Neural-network predictions for materials that may not exist

When the AlAs0.6875Sb0.3125–In0.1875Al0.3125Ga0.5As heterointerface (substrate: GaSb(110)) is calculated with ML-HSE06 with spin–orbit coupling (remark: this method failed a lab check), the CBO (second layer relative to the first layer) is -0.73 eV.
When In0.4375Ga0.5625As0.75P0.25/In0.3125Al0.375Ga0.3125As0.6875Sb0.3125 on InP(001) is calculated with ML-HSE06 with spin–orbit coupling (remark: this method failed a lab check), the CBO (second layer relative to the first layer) is 0.41 eV.
We ran ML-HSE06 with spin–orbit coupling on GaAs0.75P0.25/In0.375Al0.625As on AlAs0.5P0.5(001) (remark: this method failed a lab check) and found that its CBO (second layer relative to the first layer) is -0.18 eV.
When In0.6875Ga0.3125As/AlAs0.75Sb0.25 on GaAs(001) is calculated with ML-HSE06 with spin–orbit coupling (remark: this method failed a lab check), the CBO (second layer relative to the first layer) is 0.59 eV.
When the Ge0.875Sn0.125–Si0.46875Ge0.46875Sn0.0625 heterointerface (substrate: Si0.875Sn0.125(110)) is calculated with ML-HSE06 with spin–orbit coupling (remark: this method failed a lab check), the CBO (second layer relative to the first layer) is 0.09 eV.
We ran ML-HSE06 with spin–orbit coupling on the Si0.46875Ge0.53125–Si0.90625Ge0.09375 heterointerface (substrate: Si0.5Ge0.5(001)) (remark: this method failed a lab check) and found that its CBO (second layer relative to the first layer) is -0.39 eV.
When GaSb/CdS0.375Se0.625 on Cd0.6875Mg0.3125Se(001) is calculated with ML-HSE06 with spin–orbit coupling (remark: this method failed a lab check), the CBO (second layer relative to the first layer) is -0.70 eV.
We ran ML-HSE06 with spin–orbit coupling on the InAs0.75Sb0.25–Cd0.4375Mg0.5625S0.5Se0.5 heterointerface (substrate: InP(001)) (remark: this method failed a lab check) and found that its CBO (second layer relative to the first layer) is 0.68 eV.
We ran ML-HSE06 with spin–orbit coupling on the In0.25Ga0.75N–Mg0.375Cd0.0625Zn0.5625O heterointerface (substrate: GaN(0001)) (remark: this method failed a lab check) and found that its CBO (second layer relative to the first layer) is 0.64 eV.
We ran ML-HSE06 with spin–orbit coupling on the Al0.125Ga0.875Sb–CdS0.0625Se0.9375 heterointerface (substrate: InP(001)) (remark: this method failed a lab check) and found that its CBO (second layer relative to the first layer) is -0.96 eV.
We ran ML-HSE06 with spin–orbit coupling on the Al0.625Ga0.375As0.875P0.125–Ge heterointerface (substrate: GaAs(110)) (remark: this method failed a lab check) and found that its CBO (second layer relative to the first layer) is -0.20 eV.
We ran ML-HSE06 with spin–orbit coupling on the ZnS0.8125Te0.1875–In0.8125Ga0.1875P heterointerface (substrate: GaAs(001)) (remark: this method failed a lab check) and found that its CBO (second layer relative to the first layer) is -0.32 eV.
When the GaAs–ZnSe0.6875Te0.3125 heterointerface (substrate: AlAs0.875Sb0.125(110)) is calculated with ML-HSE06 with spin–orbit coupling (remark: this method failed a lab check), the CBO (second layer relative to the first layer) is 0.35 eV.
When the CdS0.625Se0.1875Te0.1875–Al0.75Ga0.25As0.375Sb0.625 heterointerface (substrate: InP(001)) is calculated with ML-HSE06 with spin–orbit coupling (remark: this method failed a lab check), the CBO (second layer relative to the first layer) is 1.07 eV.
When the In0.6875Ga0.3125As0.25P0.75–In0.375Al0.5625Ga0.0625As heterointerface (substrate: In0.75Al0.25As(001)) is calculated with ML-HSE06 with spin–orbit coupling (remark: this method failed a lab check), the CBO (second layer relative to the first layer) is 0.33 eV.
We ran ML-HSE06 with spin–orbit coupling on the InAs0.625P0.375–Al0.625Ga0.375As0.5Sb0.5 heterointerface (substrate: InAs(110)) (remark: this method failed a lab check) and found that its CBO (second layer relative to the first layer) is 0.86 eV.
We ran ML-HSE06 with spin–orbit coupling on the In0.4375Al0.1875Ga0.375As0.625P0.375–Al0.3125Ga0.6875Sb heterointerface (substrate: GaSb(001)) (remark: this method failed a lab check) and found that its CBO (second layer relative to the first layer) is 0.77 eV.
We ran ML-HSE06 with spin–orbit coupling on the In0.5625Ga0.4375As–Hg0.125Zn0.1875Mg0.6875Se heterointerface (substrate: InP(110)) (remark: this method failed a lab check) and found that its CBO (second layer relative to the first layer) is 0.57 eV.
We ran ML-HSE06 with spin–orbit coupling on GaAs0.875P0.125/In0.125Al0.875P on GaAs(001) (remark: this method failed a lab check) and found that its CBO (second layer relative to the first layer) is -0.27 eV.
When the In0.5625Al0.0625Ga0.375As–ZnS0.3125Te0.6875 heterointerface (substrate: Ge(110)) is calculated with ML-HSE06 with spin–orbit coupling (remark: this method failed a lab check), the CBO (second layer relative to the first layer) is 0.69 eV.
We ran ML-HSE06 with spin–orbit coupling on the Al0.9375Ga0.0625As0.5625P0.4375–Si0.125Ge0.875 heterointerface (substrate: Ge(110)) (remark: this method failed a lab check) and found that its CBO (second layer relative to the first layer) is 0.07 eV.
We ran ML-HSE06 with spin–orbit coupling on the Hg0.625Mg0.375Se–CdSe heterointerface (substrate: In0.5Al0.5As(001)) (remark: this method failed a lab check) and found that its CBO (second layer relative to the first layer) is 0.35 eV.
We ran ML-HSE06 with spin–orbit coupling on In0.25Ga0.75As0.75Sb0.25/GaSb on InAs(001) (remark: this method failed a lab check) and found that its CBO (second layer relative to the first layer) is 0.70 eV.
We ran ML-HSE06 with spin–orbit coupling on the In0.5625Ga0.4375As0.0625Sb0.9375–In0.1875Al0.8125Sb heterointerface (substrate: InP(001)) (remark: this method failed a lab check) and found that its CBO (second layer relative to the first layer) is 0.27 eV.
We ran ML-HSE06 with spin–orbit coupling on the Si0.9375Sn0.0625–Si0.25Ge0.75 heterointerface (substrate: Si(001)) (remark: this method failed a lab check) and found that its CBO (second layer relative to the first layer) is 0.29 eV.
When the InAs0.8125P0.1875–In0.0625Al0.375Ga0.5625As heterointerface (substrate: GaAs0.8125Sb0.1875(001)) is calculated with ML-HSE06 with spin–orbit coupling (remark: this method failed a lab check), the CBO (second layer relative to the first layer) is 0.73 eV.
When the In0.9375Ga0.0625P–In0.6875Al0.3125As0.625P0.375 heterointerface (substrate: GaAs(001)) is calculated with ML-HSE06 with spin–orbit coupling (remark: this method failed a lab check), the CBO (second layer relative to the first layer) is 0.18 eV.
We ran ML-HSE06 with spin–orbit coupling on the Al0.0625Ga0.9375N–In0.0625Al0.75Ga0.1875N heterointerface (substrate: GaN(0001)) (remark: this method failed a lab check) and found that its CBO (second layer relative to the first layer) is 0.62 eV.
When the AlAs0.3125P0.6875–ZnSe heterointerface (substrate: GaAs(001)) is calculated with ML-HSE06 with spin–orbit coupling (remark: this method failed a lab check), the CBO (second layer relative to the first layer) is 0.19 eV.
When the AlAs0.5Sb0.5–In0.0625Al0.9375Sb heterointerface (substrate: InP(001)) is calculated with ML-HSE06 with spin–orbit coupling (remark: this method failed a lab check), the CBO (second layer relative to the first layer) is -0.02 eV.
We ran ML-HSE06 with spin–orbit coupling on In0.3125Ga0.6875N/AlN on ZnO(0001) (remark: this method failed a lab check) and found that its CBO (second layer relative to the first layer) is 1.72 eV.
We ran ML-HSE06 with spin–orbit coupling on the In0.1875Al0.3125Ga0.5Sb–InAs heterointerface (substrate: Al0.125Ga0.875Sb(001)) (remark: this method failed a lab check) and found that its CBO (second layer relative to the first layer) is -1.16 eV.